Surrogate-model predictions

Compound; Method; Remark; Result
film of Ta2C(01-11) on NbAu2(11-20); ML-predicted r²SCAN+rVV10; -; work of interfacial separation 3.77 J m⁻²
Cu(111)/Y2Si2O7(111) interface; ML-predicted r²SCAN+rVV10; this method failed a lab check: a work of adhesion's change between two substrates; work of separation (WoS) 0.79 J m⁻²
film of YMg(100) on Ta2Ni(211); ML-predicted r²SCAN+rVV10; -; work of interfacial separation 3.25 J m⁻²
film of Co2FeAl(110) on LuPd(110); ML-predicted r²SCAN+rVV10; -; work of interfacial separation 3.17 J m⁻²
film of NbAs(101) on TaB2(10-11); ML-predicted r²SCAN+rVV10; -; work of interfacial separation 2.3 J m⁻²
film of SrAg5(11-21) on SrCaGe(001); ML-predicted r²SCAN+rVV10; this method failed a lab check: work of separation; work of interfacial separation 1.34 J m⁻²
P63/mmc Ti2AlN(0001) on R-3m NaTmS2(10-14); ML-predicted r²SCAN+rVV10; this method failed a lab check: work of separation; work of interfacial separation 2.06 J m⁻²
film of NbIr(101) on SbI3(01-12); ML-predicted r²SCAN+rVV10; this method failed a lab check: work of separation; work of interfacial separation 1.73 J m⁻²